Surrogate-model predictions

Q: What does ML-estimated r2SCAN+rVV10 give for hexagonal MgB2(10-10)/tetragonal CuInSe2(110) (remark: this method failed a lab check: work of separation)?
A: The interface separation energy is 1.49 J m-2.

Task: estimate the ML-estimated r2SCAN+rVV10 result for I41/amd Sn(100) on P63mc ZnO(0001)B (remark: this method failed a lab check: work of separation).
Answer: interface separation energy 1.46 J m-2

Task: estimate the ML-estimated r2SCAN+rVV10 result for cubic PbS(100)/orthorhombic GaO2H(100).
Answer: interface separation energy 0.33 J m-2

Task: estimate the ML-estimated r2SCAN+rVV10 result for the Al3Sc(111)/YB-terminated YB2(11−21) (aluminium diboride type) interface (remark: this method has passed no lab check, and failed one on pairs that react).
Answer: work of interfacial separation per unit area 2.52 J m-2

Q: What does ML-estimated r2SCAN+rVV10 give for cubic TiC(100)/tetragonal HfO2(001) (remark: this method failed a lab check: work of separation)?
A: The interface separation energy is 1.89 J m-2.

Task: estimate the ML-estimated r2SCAN+rVV10 result for TaN(10-10) [P-62m]/rhombohedral Ni3C(01-12).
Answer: interface separation energy 4.08 J m-2

Q: What does ML-estimated r2SCAN+rVV10 give for perovskite Ti3AlC(100)/cubic Yb(110)?
A: The interface separation energy is 1.73 J m-2.

Task: estimate the ML-estimated r2SCAN+rVV10 result for cubic PrN(100)/orthorhombic Ba2ZnBi2(010).
Answer: interface separation energy 0.65 J m-2

Task: estimate the ML-estimated r2SCAN+rVV10 result for R-3 Y6WO12(10-11) on I-42m Ag2BaGeS4(110).
Answer: interface separation energy 1.52 J m-2

Q: What does ML-estimated r2SCAN+rVV10 give for cubic SrS(100)/hexagonal SrAgP(10-14)?
A: The interface separation energy is 0.69 J m-2.

Q: What does ML-estimated r2SCAN+rVV10 give for hexagonal WC(10-10)/zinc-blende AlSb(110) (remark: this method failed a lab check: work of separation)?
A: The interface separation energy is 1.69 J m-2.

Task: estimate the ML-estimated r2SCAN+rVV10 result for the Hf(0001)/NiGe(111) (MnP type) interface (remark: this method has passed no lab check, and failed one on pairs that react).
Answer: work of interfacial separation per unit area 3.81 J m-2